Machine-learning estimates, not calculations

Fm3̄m HfN (100) with a R3m NiS (101̄1) overlayer by estimated r²SCAN+rVV10 → interfacial work of separation 2.3 J m⁻²
interface between Ce (111) and HfO₂ (1̄11) (baddeleyite type) by estimated r²SCAN+rVV10 (remark: this method failed a lab check: a work of adhesion's change between two substrates) → interfacial work of separation 1.9 J m⁻²
R3̄m LaSb₅O₁₂ (101̄4) with a Cmcm ScSi (010) overlayer by estimated r²SCAN+rVV10 (remark: this method failed a lab check: work of separation) → interfacial work of separation 2.2 J m⁻²
interface between Ag (001) and calcite-type CaCO₃ (101̄4) by estimated r²SCAN+rVV10 (remark: this method failed a lab check: a work of adhesion's change between two substrates) → interfacial work of separation 0.5 J m⁻²
Pm3̄m Pd₃Sn (100) with a P3̄m1 Ag₂F (101̄0) overlayer by estimated r²SCAN+rVV10 → interfacial work of separation 2.1 J m⁻²
P6₃/mmc K₃Bi (101̄0) with a P6₃/mmc Tm (101̄1) overlayer by estimated r²SCAN+rVV10 (remark: this method failed a lab check: work of separation) → interfacial work of separation 0.8 J m⁻²
P-3m1 Ti2O(10-10) on Immm RbO(011) by estimated r²SCAN+rVV10 (remark: this method failed a lab check: work of separation) → interfacial work of separation 0.5 J m⁻²
Pm-3n V3Si(110) on Fm-3m Rh2P(110) by estimated r²SCAN+rVV10 → interfacial work of separation 4.6 J m⁻²
F4̄3m TmNiSb (110) with an I4/m Nb₅Te₄ (100) overlayer by estimated r²SCAN+rVV10 (remark: this method failed a lab check: work of separation) → interfacial work of separation 1 J m⁻²
P4/mbm V3B2(100) on Fm-3m CsF(100) by estimated r²SCAN+rVV10 (remark: this method failed a lab check: work of separation) → interfacial work of separation 0.9 J m⁻²
P63/mmc MnAs(10-10) on Pm-3m SrMnO3(100) by estimated r²SCAN+rVV10 (remark: this method failed a lab check: work of separation) → interfacial work of separation 1.5 J m⁻²
Im3̄m W (110) with a Pbam Ru₅Si₃ (100) overlayer by estimated r²SCAN+rVV10 → interfacial work of separation 5.6 J m⁻²
Imm2 Cu₂SnTe₃ (010) with a Fm3̄m Ir (100) overlayer by estimated r²SCAN+rVV10 → interfacial work of separation 2.6 J m⁻²
Fd3̄m C (110) with a F4̄3m TaRuSb (110) overlayer by estimated r²SCAN+rVV10 → interfacial work of separation 4.2 J m⁻²
Pbam PbZrO₃ (001) with an I4/mmm VNi₃ (101) overlayer by estimated r²SCAN+rVV10 (remark: this method failed a lab check: work of separation) → interfacial work of separation 2.3 J m⁻²
P4/mbm Nb3Si2(100) on Pm-3m RuAl(110) by estimated r²SCAN+rVV10 → interfacial work of separation 4.2 J m⁻²
I4₁md NbAs (001) with a P6₃/mmc CrSb (101̄0) overlayer by estimated r²SCAN+rVV10 → interfacial work of separation 2.9 J m⁻²
I4/mmm NbGa₃ (112) with a P2₁/c MoO₂ (101̄) overlayer by estimated r²SCAN+rVV10 → interfacial work of separation 1.5 J m⁻²
Pca2₁ HfO₂ (100) with a Fm3̄m TiC (100) overlayer by estimated r²SCAN+rVV10 (remark: this method failed a lab check: work of separation) → interfacial work of separation 2 J m⁻²
interface between CuZn (110) and Y-terminated aluminium diboride-type YB₂ (0001) by estimated r²SCAN+rVV10 (remark: this method has passed no lab check, and failed one on pairs that react) → interfacial work of separation 2.6 J m⁻²
P6₄22 TaSi₂ (0001) with a Fm3̄m Ir (110) overlayer by estimated r²SCAN+rVV10 → interfacial work of separation 5.4 J m⁻²
I41/amd Sn(100) on Ibam Ba2ZnBi2(110) by estimated r²SCAN+rVV10 (remark: this method failed a lab check: work of separation) → interfacial work of separation 0.8 J m⁻²
P-3m1 SrMg2N2(0001) on F-43m BeSe(111)A by estimated r²SCAN+rVV10 → interfacial work of separation 2.1 J m⁻²
Pbam Y₄C₅ (100) with a Pm3̄n Mo₃Ga (111) overlayer by estimated r²SCAN+rVV10 → interfacial work of separation 2.5 J m⁻²